Calculated results with some random noise added

Task: estimate the approximate HSE06 result for the first-neighbour pair formed by an empty O lattice site and a single O vacancy in ZrSiO4 (space group I41/amd).
Answer: CBM-referenced depth of ε(+4/+1) 2.65 eV

Q: What does approximate HSE06 give for a nearest-neighbor pair of an O interstitial and an extra, interstitial C atom in 4H-SiC (space group P63mc)?
A: The -1/-2 level below the conduction band minimum is 0.23 eV.

Q: What does approximate HSE06 give for As on Si's site next to Te on Si's site in silicon?
A: The CBM-referenced depth of ε(+2/+1) is 1.76 eV.

Task: estimate the approximate HSE06 result for Mg at a Hf site in ferroelectric orthorhombic HfO2 (remark: the host may rearrange around Mg_Hf(0)).
Answer: E_C − ε(0/-2) 4.86 eV